Approximate values: calculated results with some random noise added.

Our approximate HSE estimate of the binding energy Eb for neutral defects (> 0 is attractive) for the complex formed by Ge replacing Si and the O self-interstitial in quartz (silica) (P3221) is about -0.76 eV.
When Be on Ga's site next to In on Ga's site in zinc-blende GaAs (F-43m) is treated with approximate HSE, the binding energy Eb for neutral defects (> 0 is attractive) is about 0.3 eV.
The approximate HSE functional places the binding energy Eb for neutral defects (> 0 is attractive) for the complex formed by Be replacing Si and P replacing C in 4H-silicon carbide at about 4.28 eV.
With the approximate HSE functional, the binding energy Eb for neutral defects (> 0 is attractive) for the complex formed by Zr replacing Si and the O self-interstitial in alpha-quartz silica (P3221) works out to about 0.19 eV.
Going by approximate HSE, the binding energy Eb for neutral defects (> 0 is attractive) for the complex formed by Mg replacing Zn and the O self-interstitial in InGaZnO4 (IGZO) (P2/m, long-range-ordered alloy) should be 0.48 eV.
Approximate HSE | the complex formed by a N substitutional and a Se substitutional in diamond cubic silicon (Fd-3m) | binding energy Eb for neutral defects (> 0 is attractive) | about 1.85 eV
Within the approximate HSE approximation, the binding energy Eb for neutral defects (> 0 is attractive) for the complex formed by Ti replacing Al and Y replacing Al in corundum (alumina) takes the value about -0.1 eV.
The entry for the complex formed by O replacing N and Zn replacing Ga in wurtzite gallium nitride (P63mc) records the approximate HSE binding energy Eb for neutral defects (> 0 is attractive) as about 3.1 eV.
Using approximate HSE, we find that the binding energy Eb for neutral defects (> 0 is attractive) for As on Si's site next to Si on C's site in 4H-SiC (P63mc) (remark: As_Si–Si_C(+1) can rearrange into a lower defect; As_Si–Si_C can rearrange into a lower defect) is 0.72 eV.
For a system consisting of the Sn–vacancy pair in diamond cubic silicon, the approximate HSE binding energy Eb for neutral defects (> 0 is attractive) is 0.74 eV.
The entry for the complex formed by N replacing C and a Si vacancy defect in β-silicon carbide (remark: v_Si can rearrange into a lower defect) records the approximate HSE binding energy Eb for neutral defects (> 0 is attractive) as about 2.5 eV.
In the approximate HSE description of a germanium–silicon divacancy in zinc blende SiGe (long-range-ordered alloy) (remark: v_Ge–v_Si(0) can rearrange into a lower defect; v_Ge–v_Si can rearrange into a lower defect; v_Ge(0) can rearrange into a lower defect), the binding energy Eb for neutral defects (> 0 is attractive) is about 2.1 eV.
The approximate HSE functional places the binding energy Eb for neutral defects (> 0 is attractive) for the complex formed by C replacing O and La replacing Hf in monoclinic hafnium oxide at 3.14 eV.
The binding energy Eb for neutral defects (> 0 is attractive) for the complex formed by Si replacing Hf and an O vacancy defect in HfZrO4 (HZO) (Pc, long-range-ordered alloy), according to approximate HSE, is about 1.00 eV.
In approximate HSE, the binding energy Eb for neutral defects (> 0 is attractive) associated with the complex formed by N replacing O and Ta replacing Zr in m-zirconia is 3.6 eV.
This section concerns B on Si's site next to Y on Hf's site in HfSiO4 (I41/amd), whose binding energy Eb for neutral defects (> 0 is attractive) in approximate HSE is 1.25 eV.
The binding energy Eb for neutral defects (> 0 is attractive) for the complex formed by antisite C on the Si sublattice and N replacing C in 4H-silicon carbide, according to approximate HSE, is 1.2 eV.
